Within ML-r2SCAN+U, the (101) surface of CsPb2Co2F11 in I4/mmm is found to have a tensile surface stress averaged over directions of 0.2 N/m.
Within ML-r²SCAN, the CaAsO3 (001) surface in P-1 is found to have a tensile surface stress averaged over directions of 0.5 N/m.
Within ML-r²SCAN, the LuZr2P3S2O (010) surface in Amm2 is found to have a tensile surface stress averaged over directions of 1.0 N/m.
the Ca2SmO4 (111) surface in Fd-3m was studied in ML-r²SCAN, where its tensile surface stress averaged over directions equals -0.7 N/m.
Within ML-r²SCAN, the ThRu2Sn2 (103) surface in I4/mmm is found to have a tensile surface stress averaged over directions of 1.1 N/m.
Within ML-r²SCAN, the (100) surface of CaPdSn in P21/c is found to have a tensile surface stress averaged over directions of 0.8 N/m.
Within ML-r²SCAN, the Pd5CdSe (001) surface in P4/mmm is found to have a tensile surface stress averaged over directions of 1.5 N/m.
The (100) surface of NbCu5 in F-43m was studied in ML-r²SCAN, where its tensile surface stress averaged over directions equals 1.8 N/m.
the Ca15Mg3CrFe2 (11-20) surface in P-3m1 was studied in ML-r²SCAN, where its tensile surface stress averaged over directions equals 0.2 N/m.
the La4BiTeS2 (110) surface in Imma was studied in ML-r2SCAN+rVV10, where its tensile surface stress averaged over directions equals 0.7 N/m.
The (1-10) surface of BaN15 in P-1 was studied in ML-r2SCAN+rVV10, where its tensile surface stress averaged over directions equals 0.1 N/m.
the CuGaIn (10-10) surface in P63/mmc was studied in ML-r²SCAN, where its tensile surface stress averaged over directions equals 0.8 N/m.
Within ML-r²SCAN, the (11-20) surface of Fe3Co4Si2 in P-3m1 is found to have a tensile surface stress averaged over directions of 3.0 N/m.
the YRhB4 (100) surface in Pbam was studied in ML-r²SCAN, where its tensile surface stress averaged over directions equals 1.6 N/m.
the Y3InN (110) surface in Pm-3m was studied in ML-r2SCAN+rVV10, where its tensile surface stress averaged over directions equals 1.5 N/m.
the TiOsIr2 (104) surface in P4/mmm was studied in ML-r²SCAN, where its tensile surface stress averaged over directions equals 3.0 N/m.